The following values are all machine-learning estimates of the named functional's results, rather than calculations or measurements. Some random noise has been added.

In the ML-HSE06 description of the Pd-on-Ge substitution and Pd at a site normally held by Ge in adjacent positions in the Ge (Fd-3m) lattice, the pair binding energy (energy of the isolated neutral defects minus that of the neutral pair) is 0.4 eV.
System: an extra Al atom between lattice sites taken up by a vacancy left by a missing Zn atom in crystalline InGaZnO4, with Ga and Zn ordered in rows; functional: ML-HSE06; pair dissociation energy (energy needed to split the neutral pair into isolated neutral defects): 7.9 eV.
Turning to an overlayer of Rh(111) on rock salt-type MgO(110) with an amount of N equivalent to 0.65 ML at the buried interface (remark: this method failed a lab check: a work of adhesion's change between two substrates), the ML-r2SCAN+rVV10 relaxed separation energy per unit area amounts to 0.80 J/m2.
The ML-HSE06 data give the neutral-pair binding energy for Ga at a site normally held by Si next to S occupying one Ge site in SiGe as 2.2 eV.
System: the 1NN complex of a single N interstitial with the Cd_Be substitutional defect in BeO; functional: ML-HSE06; defect binding energy (pair and separate parts all uncharged, positive means bound): 1.09 eV.
We consider the complex formed when a single H interstitial joins a vacancy with one C on neighbouring lattice sites in Ge (Fd-3m), for which the ML-HSE06 trapping energy (energy released when the neutral cluster binds one more neutral interstitial) is 3.49 eV.
In the case of a defect pair in wurtzite AlN with a single Al vacancy next to Ta substituting for Al (remark: all defects neutral), the pairwise binding energy from ML-HSE06 is 4.87 eV.
With the ML-HSE06 functional, the defect-defect binding energy for the nearest-neighbour configuration of the In_Ge substitutional defect and the Br_Si substitutional defect in SiGe, ordered as zinc blende (the real alloy is random) (remark: all defects neutral) works out to 2.0 eV.
For the interfacial work of separation (both surfaces relaxed, impurity retained by the one that binds it more strongly) of the interface between Ir(111) and B-type pentoxide-type Ta2O5(111) containing 10.0 P atoms per square nanometre (remark: this method failed a lab check: a work of adhesion's change between two substrates), ML-r2SCAN+rVV10 yields 0.61 J/m2.
The ML-r2SCAN result for the separation energy per unit area (after relaxation, impurity kept on the side that minimizes the energy) of a layer of In(101) on a substrate of B-ended MgB2(0001) (aluminium diboride structure) with a sheet density of 2.7e14 Al atoms per cm² sandwiched between them (remark: not checked against measurements) is 1.4 J/m2.
System: CuZn(110) on ZrN(001) (rock salt structure) with H at an areal density of 9.5 nm^-2 trapped beneath the film (remark: this method has passed no lab check, and failed one on pairs that react); functional: ML-r2SCAN+rVV10; work of separation (relaxed, with the impurity staying on whichever surface gives the lower energy): 1.8 J/m2.
For the binding energy (energy released when two neutral defects form a neutral pair) for a substitutional N atom and a single B atom replacing Ge side by side in germanium, the ML-HSE06 value is 0.4 eV.
If ML-r2SCAN is used for one vanadium atom in an interstitial position at the interface between PtGa2 and Ge(111) (remark: an idealized interface), the resulting minimum segregation energy (interface minus semiconductor interior, at the most favourable site) is about -3.4 eV.
Q: What is the ML-r2SCAN interface segregation energy for Au5Sn on SiGe(110) with the N_Si substitutional defect at the interface (remark: an idealized interface)? A: -2.1 eV.
